Estimates, from a fitted model

# ML-estimated Vickers hardness H_V [GPa]; ML-estimated formation energy [eV/atom]; ML-estimated characteristic Debye temperature [kelvins]
Mn2.13Cr0.02Ir5B2 (space group P4/mbm): 6.6 -0.34 297
NiYb: 1.8 -0.34 202
Mg<sub>1.6</sub>Sc<sub>1.4</sub>Ge<sub>2</sub>: 5.3 -0.65 410
Fe<sub>2</sub>Al: 4.6 -0.21 494
Bi<sub>1.37</sub>Sb<sub>0.55</sub>Pt<sub>0.3</sub>Ga<sub>0.7</sub> (space group Pa-3, cubic): 2.1 -0.18 158
Pt<sub>0.05</sub>Rh<sub>0.95</sub>: 1.2 0.02 457
MnGaCu<sub>2</sub>: 2.6 -0.12 300
Zr<sub>0.96</sub>Y<sub>0.04</sub>O<sub>1.926</sub>: 11 -3.81 568
TmNbB<sub>2</sub>O<sub>7</sub>: 10 -3.08 517
Mg<sub>4</sub>Pd<sub>7</sub>: 3.5 -0.60 291
Mg0.355Al1.065Co2.56Ge0.02: 6.2 -0.29 460
Nb2.32Ge1.68: 9 -0.51 423
Nd0.83Ho0.17: 0.49 -0.05 162
YCoB4: 21 -0.65 781
NiH<sub>20</sub>S<sub>2</sub>Br<sub>2</sub>O<sub>14</sub>: 0.9 -1.00 322
GaAgAs<sub>2</sub>Se<sub>6</sub>: 1.9 -0.27 182